Learned estimates of DFT results for materials that may not exist

At the ML-r2SCAN meta-GGA level, X1-Sm2SiO5 (remark: 4f levels left out) shows an estimated band gap of 5.29 eV.
At the ML-r2SCAN meta-GGA level, cubic SnGa4ZnMg6Sr5Ba5 (Fm-3m, #225) shows an estimated band gap of 0.00 eV.
According to ML-r2SCAN meta-GGA, monoclinic Gd4BC2Cl3 (P21/m, #11) has an estimated band gap of 0.00 eV.
According to ML-r2SCAN meta-GGA, orthorhombic InPt2Ca3 (Immm, #71) has an estimated band gap of 0.00 eV.